Wherever a method is named below, the value is a machine-learned estimate of what it would give, not a calculation or measurement. Some random noise has been added.

When a defect pair of iron in an interstitial position and lithium in an interstitial position in monoclinic Ga2O3 is treated with ML-predicted HSE, the pairing energy for neutral defects (positive if bound) is 0.4 eV.
Note on the Au_i defect in the interfacial region of Au (fcc)/Si(111) (remark: an idealized interface): interfacial dopant segregation energy with ML-predicted r²SCAN is -2.54 eV.
Using ML-predicted r²SCAN, we find that the interface segregation energy (referenced to the dopant inside the semiconductor, negative if the best interface site attracts it) for the Cu/Si(001) heterointerface hosting an interstitial ruthenium atom (remark: an idealized interface) is about -1.8 eV.
In this work, the segregation energy (dopant energy at the best interface site minus that inside the semiconductor) for the V₃Pd/Si(110) interface with substitutional nitrogen on the Si site (remark: an idealized interface) at the ML-predicted r²SCAN level is about -2.0 eV.
ML-predicted HSE binding energy (energy released on pairing) for neutral pair from neutral constituents for the Pt–Li complex (Pt$_{Zr}$–Li$_{Zr}$) in zircon (ZrSiO$_{4}$): 1.7 eV.
Applied to a Hf–Ru defect pair (Hf(Si)–Ru(i)) in 4H-carborundum (P6_3mc), ML-predicted HSE gives the binding energy of the complex (> 0 is attractive) for neutral defects as 0.5 eV.
Note on Cu on Si's site next to Sc on Si's site in zinc-blende SiGe (F-43m, an ordered alloy): binding energy of the complex for neutral pair from neutral constituents (energy cost of separating the pair) with ML-predicted HSE is 0.80 eV.
As for the Nb_i defect at the interface between EuSi₂ and Ge(110) (remark: an idealized interface), the best-site segregation energy with ML-predicted r²SCAN comes out at about -4.0 eV.
In ML-predicted r²SCAN, the segregation energy (energy change on moving the dopant from inside the semiconductor to its most stable interface site) associated with an interface between WSi₂ (MoSi2 type) and Si(001) containing sulfur at an interstitial site (remark: an idealized interface) is -2.7 eV.
If ML-predicted r2SCAN+rVV10 is used for Sc-terminated aluminium diboride-structured ScB₂(0001) covered first with oxygen at 5.2 atoms per nm² and then with Cu(111) (remark: this method has passed no lab check, and failed one on pairs that react), the resulting relaxed separation work (lower of the values for leaving the impurity on the film or on the substrate) is 1.8 J/m².
The ML-predicted HSE data give the E_bind for neutral pair from neutral constituents (energy cost of separating the pair) for a pair made of a scandium interstitial and a substitutional vanadium impurity at the silicon site in zinc-blende Si₀.₅Ge₀.₅ (chemically ordered alloy) as 1.8 eV.
Property: binding energy (neutral defects, positive if bound); system: Li on Ge's site next to interstitial F in zinc-blende SiGe (F-43m, an ordered alloy); ML-predicted HSE value: about 2.5 eV.
Note on indium on the Ge sublattice placed at the Nb₃Ge-on-Ge(110) interface (remark: an idealized interface): interfacial segregation energy with ML-predicted r²SCAN is -1.0 eV.
Applied to the vacancy-dopant cluster MgBe3V in diamond cubic Si (Fd-3m), ML-predicted HSE gives the overall cluster binding energy (all species neutral, positive when more stable than the fully separated parts) as about 5.7 eV.
According to ML-predicted r2SCAN+rVV10, the interfacial work of separation (both surfaces relaxed, impurity retained by the one that binds it more strongly) for Au(001) bonded to SiO₂(101) (α-cristobalite type) with hydrogen impurities at 1.2e15 cm⁻² in between (remark: this method failed a lab check: a work of adhesion's change between two substrates) equals 0.3 J/m².
